The ML-estimated elastic constant c12 characteristic of cesium lithium chloride (CsLi3Cl4) is 17.3 GPa.